# Surrogate-model predictions for known or invented materials (not calculations)

ML-r2SCAN with HSE06 band edges run on orthorhombic MgSn2O5 [Cmcm], Ag-on-Sn substitution (Ag_Sn), in the growth that favours it most (remark: further charges may be stable) finished: energy of defect formation with the Fermi level at the gap centre = 3.44 eV
ML-r2SCAN with HSE06 band edges run on YIr2/3C-SiC(001) contact (remark: this method failed a lab check) finished: Schottky barrier Φ_n = 0.65 eV